titanium(IV) nitride (Ti$_3$N$_4$) (No. 62), (100) face / ML-RPBE / DFT (RPBE) adsorption energy for H* -0.7 eV
CGeRu$_2$Y (No. 63), (112) face / ML-RPBE / DFT (RPBE) adsorption energy for H* -0.8 eV